Estimated by a model fitted to DFT

{"formula": "Ta5Si3(110) (I4/mcm)/Ta2Ni(110) (I4/mcm) interface", "xc": "ML-predicted r²SCAN+rVV10", "work of separation per unit area [J/m^2]": 5}
{"formula": "Li2Te(111) (Fm-3m)/SiC2N4(111) (Pn-3m) interface", "xc": "ML-predicted r²SCAN+rVV10", "work of separation per unit area [J/m^2]": 0.8}